Surrogate-model predictions

## hexagonal TiB$_{2}$(10$\bar{1}$1) deposited on cubic Fe(111)
ML-estimated r2SCAN+rVV10 results
interface separation energy: 3.79 J m-2

## β-Co(111) deposited on chalcopyrite AgAlTe$_{2}$(101)
ML-estimated r2SCAN+rVV10 results
remark: this method failed a lab check: work of separation
interface separation energy: 1.65 J m-2

## rhombohedral LaAlO$_{3}$(01$\bar{1}$2) deposited on cubic RbF(100)
ML-estimated r2SCAN+rVV10 results
interface separation energy: 0.63 J m-2

## NiAs-type RhTe(10$\bar{1}$0) deposited on face-centered cubic Pt(110)
ML-estimated r2SCAN+rVV10 results
interface separation energy: 2.51 J m-2

## cubic RhSi(110) deposited on cubic YPt$_{3}$(110)
ML-estimated r2SCAN+rVV10 results
interface separation energy: 3.93 J m-2

## Fm-3m YB12(110) on Pbcn BiVO4(010)
ML-estimated r2SCAN+rVV10 results
remark: this method failed a lab check: work of separation
interface separation energy: 2.17 J m-2

## P6/mmm TaB2(10-12) on Fd-3m LaMg2(100)
ML-estimated r2SCAN+rVV10 results
interface separation energy: 3.44 J m-2

## face-centered cubic Ni(100) deposited on rhombohedral Ga$_{2}$O$_{3}$(10$\bar{1}$1)
ML-estimated r2SCAN+rVV10 results
remark: this method failed a lab check: work of separation
interface separation energy: 2.38 J m-2

## Pnma NdBO3(101) on Pm-3m Ca3BiN(100)
ML-estimated r2SCAN+rVV10 results
interface separation energy: 1.25 J m-2

## hexagonal Dy(0001) deposited on hexagonal Mo$_{2}$GaC(10$\bar{1}$2)
ML-estimated r2SCAN+rVV10 results
interface separation energy: 3.6 J m-2

## TaN(10$\bar{1}$0) (P$\bar{6}$2m) deposited on monoclinic Ba$_{2}$TiO$_{4}$(010)
ML-estimated r2SCAN+rVV10 results
remark: this method failed a lab check: work of separation
interface separation energy: 1.79 J m-2

## cubic LaPb$_{3}$(100) deposited on rhombohedral MgCN$_{2}$(01$\bar{1}$2)
ML-estimated r2SCAN+rVV10 results
remark: this method failed a lab check: work of separation
interface separation energy: 0.83 J m-2

## Pnma Cr3C(011) on Cmcm SrSn(111)
ML-estimated r2SCAN+rVV10 results
interface separation energy: 2.39 J m-2

## orthorhombic NiGe(001) deposited on hexagonal Be(10$\bar{1}$0)
ML-estimated r2SCAN+rVV10 results
interface separation energy: 2.38 J m-2

## orthorhombic Y$_{4}$C$_{5}$(100) deposited on cubic SrF$_{2}$(111)
ML-estimated r2SCAN+rVV10 results
remark: this method failed a lab check: work of separation
interface separation energy: 0.6 J m-2

## Pnma Cr3C(011) on Pnma Ni2Ge(001)
ML-estimated r2SCAN+rVV10 results
interface separation energy: 5.16 J m-2

## orthorhombic GeS(001) deposited on orthorhombic BaMgF$_{4}$(010)
ML-estimated r2SCAN+rVV10 results
interface separation energy: 0.21 J m-2

## Fm-3m TiC(100) on I4/mmm SrGa4(103)
ML-estimated r2SCAN+rVV10 results
interface separation energy: 1.5 J m-2

## zircon-type ZrSiO$_{4}$(100) deposited on rhombohedral Ba$_{2}$NF(0001)
ML-estimated r2SCAN+rVV10 results
interface separation energy: 1.15 J m-2

## Fd-3m Fe3O4(100) on P-4m2 AlInP2(001) [zincblende (100)]
ML-estimated r2SCAN+rVV10 results
remark: this method failed a lab check: work of separation
interface separation energy: 1.24 J m-2

## TiO$_{2}$(101) (I4$_{1}$/amd) deposited on layered hexagonal MgMoN$_{2}$(0001)
ML-estimated r2SCAN+rVV10 results
interface separation energy: 2.14 J m-2

## rhombohedral Bi(0001) deposited on orthorhombic CrB(010)
ML-estimated r2SCAN+rVV10 results
interface separation energy: 1.95 J m-2

## rhombohedral Pt$_{2}$Te$_{3}$(0001) deposited on rhombohedral CsICl$_{2}$(01$\bar{1}$2)
ML-estimated r2SCAN+rVV10 results
remark: this method failed a lab check: work of separation
interface separation energy: 0.17 J m-2

## B2 SmRh(100) deposited on tetragonal TaAs(101)
ML-estimated r2SCAN+rVV10 results
interface separation energy: 3.82 J m-2

## cubic Ta3Al2C(100)/cubic Cs2PtCl6(100) interface
ML-estimated r2SCAN+rVV10 results
remark: this method failed a lab check: work of separation
interface separation energy: 0.72 J m-2

## rhombohedral Sb(0001) deposited on tetragonal TiGa$_{3}$(112)
ML-estimated r2SCAN+rVV10 results
interface separation energy: 0.92 J m-2

## trigonal Co$_{2}$AlSi$_{2}$(11$\bar{2}$0) deposited on matlockite-type BaHCl(001)
ML-estimated r2SCAN+rVV10 results
remark: this method failed a lab check: work of separation
interface separation energy: 0.38 J m-2

## tetragonal CuAu(001) deposited on monoclinic BiSe$_{2}$(100)
ML-estimated r2SCAN+rVV10 results
remark: this method failed a lab check: work of separation
interface separation energy: 2.02 J m-2

## Fm-3m Pd(111) on Cmc21 Al4CO4(010)
ML-estimated r2SCAN+rVV10 results
remark: this method failed a lab check: work of separation
interface separation energy: 1.58 J m-2

## tetragonal FePt(001) deposited on rhombohedral NaErS$_{2}$(10$\bar{1}$4)
ML-estimated r2SCAN+rVV10 results
remark: this method failed a lab check: work of separation
interface separation energy: 2.18 J m-2

## calcium ferrite-type SrIn$_{2}$O$_{4}$(001) deposited on tetragonal AuI(001)
ML-estimated r2SCAN+rVV10 results
interface separation energy: 0.4 J m-2

## cubic LaCd(110) deposited on face-centered cubic Ag(110)
ML-estimated r2SCAN+rVV10 results
interface separation energy: 2 J m-2